Surrogate-model predictions

SiC (F-43m), Fe(i) in the +3 charge state, 3C by ML-estimated r2SCAN => hopping barrier for long-range diffusion 3.05 eV
monoclinic HfO2 (P21/c), nearest-neighbor pair of a carbon atom at an interstitial site and phosphorus replacing a hafnium atom by surrogate HSE06 (remark: shallow levels aren't counted) => E(+5/+3) − E_VBM 2.11 eV